amorphous Nb70In19Sn11 oxide; ML-r2SCAN meta-GGA (remark: a learned potential made the glass); static dielectric constant: 20.3
amorphous niobium aluminum zirconium silicon oxide (Nb0.54Al0.2Zr0.2Si0.06O2.17); ML-r2SCAN meta-GGA (remark: a learned potential made the glass); static dielectric constant: 17.7
amorphous phosphorus silicon hafnium titanium oxide (P0.56Si0.21Hf0.18Ti0.05O2.28); ML-r2SCAN meta-GGA (remark: a learned potential made the glass); static dielectric constant: 6.30
amorphous hafnium tungsten lanthanum oxide (Hf0.85W0.08La0.07O2.045); ML-r2SCAN meta-GGA (remark: a learned potential made the glass); static dielectric constant: 18.8
amorphous gallium sodium tungsten tin oxide (Ga0.39Na0.35W0.19Sn0.07O1.47); ML-r2SCAN meta-GGA (remark: a learned potential made the glass); static dielectric constant: 9.6
amorphous Lu73Si27 oxide; ML-r2SCAN meta-GGA (remark: a learned potential made the glass); static dielectric constant: 12.2
amorphous N65Si35 oxide; ML-r2SCAN meta-GGA (remark: a learned potential made the glass); static dielectric constant: 5.84
amorphous La36Cu35Hf24Si5 oxynitride with 25% N; ML-r2SCAN meta-GGA (remark: a learned potential made the glass); static dielectric constant: 21.1
a-Se-Ge-S (23 at.% Ge and 17 at.% S, balance Se); ML-r2SCAN meta-GGA (remark: a learned potential made the glass); static dielectric constant: 7.02
amorphous silicon phosphorus aluminum oxide (Si0.53P0.29Al0.18O2.055); ML-r2SCAN meta-GGA (remark: a learned potential made the glass); static dielectric constant: 4.19
a-SiLaZrBON (15.4 at.% Si, 13.8 at.% La, 6.7 at.% Zr, 3.6 at.% B, 40.5 at.% O and 19.9 at.% N); ML-r2SCAN meta-GGA (remark: a learned potential made the glass); static dielectric constant: 16.8
amorphous indium zinc zirconium oxide (In0.71Zn0.2Zr0.09O1.445); ML-r2SCAN meta-GGA (remark: a learned potential made the glass); static dielectric constant: 16.7
amorphous In52Y24La24 oxynitride with 72% N; ML-r2SCAN meta-GGA (remark: a learned potential made the glass); static dielectric constant: 21.8
amorphous tantalum lanthanum zinc oxide (Ta0.79La0.17Zn0.04O2.27); ML-r2SCAN meta-GGA (remark: a learned potential made the glass); static dielectric constant: 19.6
amorphous silicon boron sodium oxide (Si0.56B0.26Na0.18O1.6); ML-r2SCAN meta-GGA (remark: a learned potential made the glass); static dielectric constant: 4.60
amorphous aluminum strontium lanthanum niobium oxide (Al0.6Sr0.17La0.13Nb0.1O1.515); ML-r2SCAN meta-GGA (remark: a learned potential made the glass); static dielectric constant: 12.3
amorphous zirconium bismuth hafnium tellurium oxide (Zr0.34Bi0.3Hf0.18Te0.18O1.85); ML-r2SCAN meta-GGA (remark: a learned potential made the glass); static dielectric constant: 21.4
amorphous tellurium barium indium oxide (Te0.63Ba0.33In0.04O1.65); ML-r2SCAN meta-GGA (remark: a learned potential made the glass); static dielectric constant: 14.7
amorphous titanium boron lithium silicon oxide (Ti0.33B0.33Li0.19Si0.15O1.55); ML-r2SCAN meta-GGA (remark: a learned potential made the glass); static dielectric constant: 9.7
amorphous zinc gallium oxide (Zn0.84Ga0.16O1.08); ML-r2SCAN meta-GGA (remark: a learned potential made the glass); static dielectric constant: 12.0
a-ITZO (In:Zn:Sn = 61:23:16); ML-r2SCAN meta-GGA (remark: a learned potential made the glass); static dielectric constant: 15.6
amorphous titanium lanthanum tantalum oxide (Ti0.64La0.3Ta0.06O1.88); ML-r2SCAN meta-GGA (remark: a learned potential made the glass); static dielectric constant: 27.2
amorphous zinc indium hafnium tin oxide (Zn0.44In0.23Hf0.22Sn0.11O1.445); ML-r2SCAN meta-GGA (remark: a learned potential made the glass); static dielectric constant: 16.1
a-N-Bi (6 at.% Bi, balance N, 3.483 g/cc); ML-r2SCAN meta-GGA (remark: a learned potential made the glass); static dielectric constant: 10.9
amorphous germanium tin tungsten oxide (Ge0.43Sn0.39W0.18O2.18); ML-r2SCAN meta-GGA (remark: a learned potential made the glass); static dielectric constant: 9.8
amorphous zirconium tantalum oxide (Zr0.79Ta0.21O2.105); ML-r2SCAN meta-GGA (remark: a learned potential made the glass); static dielectric constant: 23.3
amorphous aluminum calcium boron oxide (Al0.48Ca0.27B0.25O1.365); ML-r2SCAN meta-GGA (remark: a learned potential made the glass); static dielectric constant: 8.2
amorphous Pt86B10W4 oxide; ML-r2SCAN meta-GGA (remark: a learned potential made the glass); static dielectric constant: 12.6
a-Ge-C-N (9 at.% C and 4 at.% N, balance Ge, 1.851 g/cc); ML-r2SCAN meta-GGA (remark: a learned potential made the glass); static dielectric constant: 20.6
a-SiC0.226N0.66 (2.334 g/cc); ML-r2SCAN meta-GGA (remark: a learned potential made the glass); static dielectric constant: 10.2
amorphous tantalum aluminum silicon oxide (Ta0.65Al0.23Si0.12O2.21); ML-r2SCAN meta-GGA (remark: a learned potential made the glass); static dielectric constant: 12.6
amorphous N53Hf20H27 at 2.261 g/cm³; ML-r2SCAN meta-GGA (remark: a learned potential made the glass); static dielectric constant: 14.3